These calculated values have been blurred a little, so none is exact

approximate HSE06 predicts that Ge on Zr's site next to Ti on Zr's site in monoclinic ZrO2 (space group P21/c) has a (+1/0) defect level above the top of the valence band of 0.53 eV.